Learned estimates of DFT results

BiGaRh2Nb2 in I-42d, No. 122 by ML-r2SCAN => electron band mass 0.35 m0
Al2Pt3NiY2 in P3m1, No. 156, (Y_Pt + Pt_Y) defect complex, charge: 0 by ML-r2SCAN => formation energy of a pair of neighbouring anti-site defects 3.43 eV
LuPd(110) (Pm-3m)/Si(100) (Fd-3m) interface, fit 2 by ML-r2SCAN+rVV10 (remark: this method failed a lab check) => interfacial work of separation 2.50 J/m²
Al0.625Ga0.375As0.1875Sb0.8125/InGaSb (In content 18.75%) heterostructure, coherently strained to (001)-oriented InP by ML-HSE06 with spin–orbit coupling (remark: this method failed a lab check) => barrier height for holes going from Al0.625Ga0.375As0.1875Sb0.8125 to In0.1875Ga0.8125Sb -0.50 eV
In4Ag3Ge9 in C2/c by ML-PBEsol with spin–orbit coupling => bulk resistivity at room temperature 76 μΩ-cm
MoLa6O12 in R-3, No. 148 by ML-r2SCAN => hole effective mass 5.4 m0
amorphous Ta2O5–Y2O3–ZrO2 (63.7 mol% Ta2O5, 13.3 mol% Y2O3, 23 mol% ZrO2) by ML-r2SCAN+rVV10 (remark: a learned potential made the glass) => formation energy relative to the pure elements -3.23 eV/atom
monolayer WSSe (Se side down) on NbSe2 by ML-r2SCAN+rVV10 => unrelaxed work of separation W_sep 0.32 J/m²
Hf2ZrN in Cmmm by ML-r2SCAN => bulk resistivity at room temperature 22.8 μΩ-cm
triclinic CaGe2O5, substitutional La on the Ca site (LaCa) by ML-r2SCAN with HSE06 band edges (remark: further charges may be stable) => (+/0) defect level above the top of the valence band 4.57 eV
GaHf9Si4 in I4/mcm, No. 140, (114) slab by ML-r2SCAN => E_surf 2.17 J/m²
TiAlYSrO6 in Ccce, No. 68 by ML-r2SCAN => hole effective mass 1.77 m0
Li(110) on CaSnO3(001) (orthorhombic perovskite structure) by ML-r2SCAN+rVV10 with HSE06 band edges => barrier height ΦBn 0.04 eV
Sn8Ba3P14 in P21/c, No. 14 by ML-r2SCAN => high-frequency dielectric constant 10.6
Fm-3m Al(111) on P63mc CdBr2(0001) [4H polytype] by ML-r2SCAN+rVV10 (remark: this method failed a lab check) => interfacial work of separation 0.23 J/m²
BiZnRa2N in P21/m, No. 11, (10-1) slab, from the bulk band edges by ML-r2SCAN+rVV10 => IP 2.96 eV
bilayer In2Te5 (group 15) by ML-r2SCAN+rVV10 (remark: this method failed a lab check) => work of adhesion 0.283 J/m²
Si13C2 in R-3m, No. 166, (Si_C + C_Si) defect complex, charge: 0 by ML-r2SCAN => formation energy of a pair of neighbouring anti-site defects 0.91 eV
Sb2As3NO15 in P212121, No. 19 by ML-HSE06 => high-frequency dielectric constant 2.91
BL HfSe3 by ML-r2SCAN+rVV10 (remark: this method failed a lab check) => work of adhesion 0.339 J/m²
Ni2Zr2Mg in P4/mbm, No. 127, (310) slab by ML-r2SCAN => workfunction 3.80 eV
CaTlF5 in C2/c, No. 15, absolute temperature 300 K by ML-r2SCAN => lattice thermal conductivity κ_pure of isotopically pure material 1.50 W/(m·K)
Ni2Ru in I4/mmm, No. 139, (101) slab by ML-r2SCAN => workfunction 4.75 eV
Nb(110)/V-terminated V3Si(111) by ML-r2SCAN+rVV10 (remark: this method failed a lab check) => interfacial work of separation 4.29 J/m²